junction between LaGa0.75Sc0.25O3 and BaSnO3 on K0.5Ag0.5Nb0.75Sb0.25O3(001) by an ML model of a dielectric-dependent hybrid + spin-orbit coupling (remark: this method failed a lab check) → electron barrier from the first layer into the second -3.42 eV
V3Ge (space group I-4), Ge–V exchange defect, charge: 0 by ML-r2SCAN → energy to exchange two nearby atoms 1.89 eV
SiZnAu2Ga2 (space group Pmm2), (112) surface by ML-r2SCAN → work function 4.57 eV
R-3m As(0001) on Fm-3m MgO(100) by ML-r2SCAN+rVV10 with HSE06 band edges (remark: this method failed a lab check) → electron barrier 4.69 eV
SiO2/HfO2 (amorphous, oxide dipole layer with Dy/Ag = 75/25) by ML-r2SCAN (remark: a learned potential made the glass; this method failed a lab check; the HfO2 is largely crystalline) → threshold shift -0.685 V
Ti2AsTe2 (space group R-3m) by ML-PBEsol → shear modulus 25.2 GPa
SrCrF6 (space group R-3) by ML-r2SCAN+U (remark: without LO-TO splitting) → highest zone-center phonon 631 cm-1
SrBeAsF (space group P4/nmm), temperature: 300 by ML-r2SCAN → mean lattice thermal conductivity with one isotope of each element at 300 K by the Boltzmann equation in r2SCAN 9.1 W/(m K)
hexagonal TaS2 (0001) on tetragonal WO3 (001) by ML-r2SCAN+rVV10 (remark: this method failed a lab check) → work of separation 0.20 J/m²
Dy10Sr3Ba2O20 (space group Pa-3) by ML-r2SCAN0 → static dielectric constant 16.5
Ru3Sn12Ag3Nb8 (space group P2/m) by ML-r2SCAN → formation energy -0.14 eV/atom
Sn4PtSe4(100) surface (space group P-43m) by ML-r2SCAN+rVV10 → ionization potential 4.90 eV
ScAlAg2O4 (space group I-4), at T = 300 K by ML-r2SCAN → isotopically pure lattice thermal conductivity 1.21 W/(m K)
1L-α-In2Se3 (octahedral In down)/As (0001) interface by ML-r2SCAN+rVV10 → unrelaxed work of separation 0.29 J/m²
Li$_{2}$CdSnS$_{4}$ (space group P2$_{1}$), Tb-for-Sn substitution by ML-DD-RSH-CAM (remark: further charges may be stable; 4f levels left out) → transition level above valence band (0/-1) 1.55 eV
Cu2Zn3Ca2SiS4O4 (space group P-1) by ML-HSE06+D3 → electronic permittivity 4.55